Approximate values from a learned model for possibly hypothetical materials (not simulated directly):

[ML-HSE06 hybrid DFT] InCdLiS₃(010) slab (Cm), from the bulk band edges: ionisation energy = 6.76 eV
[ML-r2SCAN+rVV10 with HSE06 band edges] NdSe (100)/GeSe (100) Schottky contact (remark: this method failed a lab check; 4f levels left out): electron Schottky barrier = 0.16 eV
[ML-r2SCAN+rVV10] K (110)/CaF₂ (111) (fluorite type) interface (remark: this method failed a lab check): work of separation = 0.19 J m-2
[ML-RPBE] ZrGeAs(101) slab (P4/nmm): DFT-RPBE adsorption energy E_ads of H = -0.29 eV